Estimates for ideal, clean interfaces

With ML-predicted r²SCAN+rVV10, we obtain for Ti(0001) bonded to TiSi2(001) (C54 type) (remark: this method has passed no lab check, and failed one on pairs that react) a W_sep of 4.15 J/m^2.
With ML-predicted r²SCAN+rVV10, we obtain for the perovskite GdScO3(100)/hexagonal GaN(11-20) interface a W_sep of 1.7 J/m^2.
Calculations on the orthorhombic TlAgTe(001)/tetragonal SnO2(101) interface with ML-predicted r²SCAN+rVV10 yield a W_sep of 0.88 J/m^2.
Calculations on the cubic MgRh2O4(110)/rhombohedral KDyS2(10-14) interface with ML-predicted r²SCAN+rVV10 yield a W_sep of 1.64 J/m^2.